Provenance: each value below was estimated by a machine-learned model emulating the named method, and none was calculated or measured. Some random noise has been added.

In the case of the first-neighbour pair formed by an extra Fe atom between lattice sites and Y at a site normally held by Al in Al2O3 (R-3c), the pair binding strength (energy by which the neutral pair lies below its separate neutral constituents) from ML-estimated HSE06 is 0.8 eV.
The predicted neutral complex binding energy for a defect pair in wurtzite GaN with Se at a site normally held by N next to Mg substituting for Ga, using ML-estimated HSE06, is about 3.8 eV.
The value we adopt for the ML-estimated HSE06 pair binding energy of the nearest-neighbour configuration of an added Ru atom on top of the layer and a single Pt adatom in monolayer MoS2 (remark: all defects neutral) is 3.14 eV.
The ML-estimated HSE06 result for the binding energy of substitutional Te on the O site directly beside interstitial Cu in SnO2 (remark: all defects neutral) is 0.0 eV.
For the W_i defect immediately neighbouring a single Hf atom replacing Ga in GaSb, the binding energy (energy released when two neutral defects form a neutral pair) expected from ML-estimated HSE06 is 1.3 eV.
Question: For Sb on the O sublattice next to substitutional Ge on the Zn site in ZnO, what is the pair dissociation energy (energy needed to split the neutral pair into isolated neutral defects) in ML-estimated HSE06? Answer: 1.5 eV.
Within ML-estimated HSE06, the association energy (energy released on pairing, with all species neutral) for one Na atom in an interstitial position adjacent to the H interstitial in hexagonal La2O3 comes to 0.9 eV.
With the ML-estimated HSE06 functional, the neutral binding energy (referenced to the two isolated neutral defects, positive if pairing is favoured) for the nearest-neighbour pair of Cu substituting for Ga and the Ga vacancy in zinc-blende GaP works out to about 0.14 eV.
The ML-estimated HSE06 data give the binding energy (separated minus paired, all defects neutral) for one Sb atom in place of a host O atom as a nearest neighbour of the Sb-on-O substitution in ZnO as 1.3 eV.
The value we adopt for the ML-estimated HSE06 neutral-pair binding energy (positive when the pair is more stable than its separate neutral parts) of the first-neighbour pair formed by the Te-on-O substitution and a single Pt atom replacing Al in α-Al2O3 is 1.8 eV.
For the complex binding energy (sum of the two neutral formation energies minus that of the neutral pair) of the nearest-neighbour pair of a vacancy on the W sublattice and the Ta_W substitutional defect in monolayer WS2, ML-estimated HSE06 yields 0.3 eV.
For the Mg_Si substitutional defect and an interstitial Cl atom in adjacent positions in the SiC (F-43m) lattice, the neutral binding energy (referenced to the two isolated neutral defects, positive if pairing is favoured) expected from ML-estimated HSE06 is about 2.44 eV.
We consider the nearest-neighbour configuration of Ta substituting for Be and a single Nb interstitial in BeO, for which the ML-estimated HSE06 pair stabilization energy (energy saved by combining two neutral defects into a neutral complex) is 0.3 eV.
Question: For a pair of adjacent defects in Al2O3 (C2/m) comprising substitutional Zr on the Al site and interstitial Pd (remark: all defects neutral), what is the pairwise binding energy in ML-estimated HSE06? Answer: about 1.1 eV.
